compound & symmetry & case & method & remark & result \\
\hline
BeSiSbP & Cc, No. 9 & Ir interstitial & an ML model of the study of a defect (r2SCAN, against HSE06's band edges) & further charges may be stable & mid-gap defect formation energy in the most favourable chemical-potential limit 3.4 eV \\
SrSnO₃ & Pm3̄m, No. 221 & Sr vacancy diffusion, ion charge: 2, path: the easiest & ML-HSE06 on a learned potential's paths & - & barrier height for migration 3.5 eV \\
In₂₄Sn₅ & I4̄3m, No. 217 & - & ML-r2SCAN meta-GGA & - & intraband plasma frequency 4.7 eV \\
RbMnCl4 & C2/c & - & ML-HSE06 hybrid DFT & - & estimated band gap Eg 2.4 eV \\
GdMoO₅ & P2₁/c, No. 14 & - & ML-r2SCAN meta-GGA & - & me* 5 m₀ \\
Zr (101̄0)/HfS₃ (001) interface & - & - & ML-r2SCAN+rVV10 & this method failed a lab check & interface separation energy 3.6 J/m² \\
Sc3BO & Pm-3m & (110) surface & ML-r2SCAN+rVV10 & - & surface energy 1.8 J/m² \\
NiFeZn & P2₁3, No. 198 & paired Fe-on-Zn and Zn-on-Fe antisites, charge: 0 & ML-r2SCAN+rVV10 & - & site-exchange energy for two neighboring atoms 0.1 eV \\
Cs4CuAgP2 & C2/m & - & ML-r2SCAN+rVV10 & - & me* 0.4 m₀ \\
Al host with Mg solute at T = 550 K & - & - & ML-r2SCAN meta-GGA & - & free energy of solute segregation to grain boundaries -0.3 eV \\
(100)-oriented ScCoCuAl surface & F4̄3m, No. 216 & - & an ML model of the study of adsorption in HSE06 (starting from r2SCAN's structures) & - & energy of adsorption of CO from the Heyd–Scuseria–Ernzerhof (HSE06) functional -2.5 eV \\
TiSi contact on O-terminated diamond (100) & - & - & ML-r2SCAN with HSE06 band edges & this method failed a lab check & Ec − EF at the interface 3.1 eV \\
Cs3Ga2AlTe6 & I-4m2 & - & ML-r2SCAN+rVV10 & - & me* 0.4 m₀ \\
Pt3Fe on amorphous HfO2 & - & - & ML-r2SCAN meta-GGA & a learned potential made the glass; this method failed a lab check & effective work function 4.9 eV \\
amorphous Sb87Sc13 oxide & - & - & ML-r2SCAN meta-GGA & a learned potential made the glass & formation energy per atom -2.0 eV atom⁻¹ \\
amorphous Ta66Si34 oxide & - & - & ML-r2SCAN+rVV10 & a learned potential made the glass & elastic modulus (E) 79 GPa \\
Al0.5Ga0.5As/In0.4375Al0.375Ga0.1875As on In0.875Al0.125P(001) & - & - & ML-HSE06 + spin-orbit coupling & this method failed a lab check & VBM of Al₀.₅Ga₀.₅As relative to In₀.₄₃₇₅Al₀.₃₇₅Ga₀.₁₈₇₅As 0.0 eV \\
1L MoSSe (Se side down) in contact with Pb (100) & - & - & ML-r2SCAN+rVV10 & - & work per unit area to rigidly separate the interface 0.4 J/m² \\
Ga6As4O15 & P-1 & - & ML-r2SCAN meta-GGA & - & compression modulus 45 GPa \\
GdPt₁₆Mn₁₅O₄₈ & Cmce, No. 64 & - & ML-r2SCAN+U+rVV10 & - & modulus of rigidity 69 GPa \\
Ni host with V solute at T = 750 K & - & - & ML-r2SCAN meta-GGA & - & free energy of solute segregation to grain boundaries -0.2 eV \\
BaMg₂P₂ & P3̄m1, No. 164 & Ho on the Ba site, in the growth environment that most promotes this defect & ML-r2SCAN+rVV10 with HSE06 band edges & further charges may be stable & defect formation enthalpy with the Fermi energy at midgap 0.3 eV \\
a-Y₀.₄Si₀.₃₅La₀.₂₅O₁.₆₈ & - & - & ML-r2SCAN meta-GGA & a learned potential made the glass & formation energy per atom -3.5 eV atom⁻¹ \\
amorphous Si41Hf35Zr24 oxynitride with 73% N & - & - & ML-r2SCAN+rVV10 & a learned potential made the glass & mass per unit volume 6.3 g/cm3 \\
Os₃Zr in contact with a-HfO₂ & - & - & ML-r2SCAN meta-GGA & a learned potential made the glass & unrelaxed Wad 3.2 J/m² \\
NiBa in contact with a-HfSiO₄ & - & - & ML-r2SCAN meta-GGA & a learned potential made the glass; this method failed a lab check & effective work function 3.6 eV \\
CaTi₄Sn₃O₁₂ & Pmmn, No. 59 & - & ML-r2SCAN meta-GGA & - & me* 1.6 m₀ \\
Li₈TaPa₇O₂₄ & R3, No. 146 & T = 300 K & ML-r2SCAN meta-GGA & - & κ_lat without phonon-isotope scattering 3.2 W/(m K) \\
Cu (111) on top of α-cristobalite-type SiO₂ (001) & - & - & ML-r2SCAN+rVV10 with HSE06 band edges & - & Ec − EF at the interface 3.4 eV \\
double perovskite LiSm₂OsO₆ & - & - & ML-r2SCAN meta-GGA & without LO-TO splitting & highest phonon wavenumber at q = 0 (without LO–TO splitting) 713 1/cm \\
amorphous Ge13Si23Te47Se17 & - & - & ML-r2SCAN+rVV10 & a learned potential made the glass & mass per unit volume 4.4 g/cm3 \\
(010)-oriented ZrSi surface & Cmcm, No. 63 & - & ML-r2SCAN meta-GGA & - & meta-GGA (r2SCAN) adsorption energy for *O -1.9 eV \\